Estimates, from a fitted model

# ML-estimated low-frequency dielectric constant; ML-estimated volume per atom [Å³]; ML-estimated Debye temperature [kelvin]; ML-estimated rigidity [GPa]
NiO7Si2Sr2 | 8.4 13.6 491 47.5
Al0.06B5.94As | 7.7 9.3 978 169
CuN4O11 | 4.47 13.0 253 9.0
LiClO3 (lithium chlorate) | 5.7 12.7 352 15.5
Hf0.6Ti0.4PbO3 | 277 13.6 295 47.3
Si2P2Se | 10.5 21 347 29.0
Sr5Tm8Ni4O21 | 18.5 12.9 388 77
Sr0.6Ba0.4CO3 | 8.4 13.7 361 27.6
Ba3CdO4 | 28.1 19.2 280 35.1
Bi0.35La0.65PO4 | 14.8 13.4 389 43.0
KTb(WO4)2 | 12.3 13.3 317 38.9
LiCa4C3O9 | 9.0 12.0 469 32.3
Na2S3O10 | 5.3 13.4 332 12.9
Ho3Ta2AlO11 | 20.3 12.0 450 90
KGaSi2Te6 | 12.2 33 159 10.4
Rb2Co2PbWO9 | 12.7 15.2 284 30.8